Estimates, from a fitted model

For each compound: ML-estimated direct gap [eV]; ML-estimated band-gap energy [eV]; ML-estimated volume per atom [Å³]; ML-estimated thermal conductivity [W/(m K)]; ML-estimated ε_0
Ga1.38Fe0.62O3 3.27 2.7 10.29 7.8 15.5
Cs2Te3P8 1.48 1.4 29.2 1.42 11.5
LaC₆O₆ 4.86 4.3 13.35 3.38 5.3
RbHgAsS₄ 2.65 2.5 27.2 0.71 11.5
Ni₉Ir₁₀S₃₀ 0.66 0.36 15.70 6.8 14.5
TiBiIr 1.82 1.5 20.0 8.0 27.6
K₂S₄O₁₃ 7.52 7.4 15.18 1.71 5.4
hexagonal (SiH₃NH₃)₃As₂Br₉ (#194) 3.94 3.3 17.07 1.02 5.9
Hg₆Eu₁.₅As₄Cl₆ 1.99 1.7 25.7 0.67 14.6
Mn₃In₄Cu₃Se₁₂ 1.29 1.3 24.8 1.93 11.5
K₂AgBiI₂Br₄ 2.52 2.2 36.0 0.305 13.2
GaP₀.₉₈Bi₀.₀₂ 2.26 2.1 20.5 39.8 11.5
GaO 3.84 3.4 14.67 20.1 7.8
trigonal In₂CuS₄ (#164) 1.30 1.2 21.4 2.10 13.6
ScMoHSN4 2.52 2.0 13.90 5.8 10.9
H₅C₅Se₃ 2.11 2.3 14.16 3.59 4.80